Machine-learning estimates, not calculations

ML-predicted DFT-r2SCAN run on garnet YAG in Ia-3d, no. 230, vacancy-assisted diffusion of substitutional sulfur on oxygen sites, neutral charge state finished: migration barrier = 3.71 eV
ML-estimated DFT-HSE06 run on ordered zinc-blende Si0.5Ge0.5 in F-43m, no. 216, selenium diffusing interstitially, neutral charge state finished: migration barrier = 1.51 eV
ML-estimated DFT-HSE06 run on zinc-blende ZnS in F-43m, no. 216, vanadium diffusing interstitially, 1+ charge state finished: migration barrier = 1.02 eV
surrogate DFT-r2SCAN run on β-gallium oxide in C2/m, no. 12, vanadium diffusing interstitially, 2+ charge state finished: migration barrier = 0.82 eV
ML-DFT-HSE06 run on zinc-blende gallium arsenide in F-43m, no. 216, vacancy-assisted diffusion of substitutional carbon on arsenic sites, 2+ charge state finished: migration barrier = 2.35 eV
ML-DFT-r2SCAN run on monoclinic hafnium oxide in P2_1/c, no. 14, iron diffusing interstitially, neutral charge state finished: migration barrier = 2.33 eV
surrogate DFT-HSE06 run on ordered zinc-blende In0.5Ga0.5As in P-4m2, no. 115, ruthenium diffusing interstitially, 2+ charge state finished: migration barrier = 0.97 eV
surrogate DFT-r2SCAN run on α-quartz germanium dioxide in P3_121, no. 152, vacancy-assisted diffusion of substitutional tellurium on oxygen sites, neutral charge state finished: migration barrier = 3.51 eV
estimated DFT-r2SCAN run on 3C-silicon carbide in F-43m, no. 216, tungsten diffusing interstitially, neutral charge state finished: migration barrier = 2.02 eV
ML-estimated DFT-HSE06 run on CdTe in F-43m, N migration by the vacancy mechanism, zinc-blende, on Te's site, paired with a vacancy of Te, charge -1 finished: migration barrier = 1.93 eV
ML-predicted DFT-r2SCAN run on InP in F-43m, S migration by the interstitial mechanism, zinc-blende, charge -2 finished: migration barrier = 1.13 eV
ML-DFT-r2SCAN run on corundum alumina in R-3c, no. 167, chromium diffusing interstitially, 2+ charge state finished: migration barrier = 3.77 eV
estimated DFT-r2SCAN run on fluorite-type cobalt disilicide in Fm-3m, no. 225, vacancy-assisted diffusion of substitutional arsenic on silicon sites finished: migration barrier = 1.99 eV
ML-estimated DFT-HSE06 run on monoclinic zirconia in P2_1/c, no. 14, molybdenum diffusing interstitially, 1+ charge state finished: migration barrier = 2.68 eV
ML-DFT-r2SCAN run on MgO in Fm-3m, Mn migration by the interstitial mechanism, rock-salt, charge +3 finished: migration barrier = 1.16 eV
surrogate DFT-r2SCAN run on Si2N2O in Cmc21, Mn migration by the interstitial mechanism, orthorhombic, charge +2 finished: migration barrier = 0.46 eV
ML-predicted DFT-r2SCAN run on zinc-blende ZnTe in F-43m, no. 216, manganese diffusing interstitially, neutral charge state finished: migration barrier = 0.32 eV
ML-predicted DFT-HSE06 run on wurtzite beryllium oxide in P6_3mc, no. 186, vacancy-assisted diffusion of substitutional carbon on oxygen sites, neutral charge state finished: migration barrier = 3.29 eV
ML-predicted DFT-HSE06 run on zinc-blende boron nitride in F-43m, no. 216, vacancy-assisted diffusion of substitutional germanium on boron sites, 2- charge state finished: migration barrier = 3.69 eV
estimated DFT-r2SCAN run on diamond-cubic germanium in Fd-3m, no. 227, yttrium diffusing interstitially, 1+ charge state finished: migration barrier = 1.44 eV
ML-DFT-HSE06 run on GaSb in F-43m, Au migration by the interstitial mechanism, zinc-blende, charge -1 finished: migration barrier = 0.71 eV
surrogate DFT-r2SCAN run on rutile tin dioxide in P4_2/mnm, no. 136, iron diffusing interstitially, 4+ charge state finished: migration barrier = 1.18 eV
ML-predicted DFT-r2SCAN run on bixbyite scandium oxide in Ia-3, no. 206, vacancy-assisted diffusion of substitutional yttrium on scandium sites, 3- charge state finished: migration barrier = 2.76 eV
ML-estimated DFT-HSE06 run on zinc-blende ZnSe in F-43m, no. 216, tungsten diffusing interstitially, 2+ charge state finished: migration barrier = 1.18 eV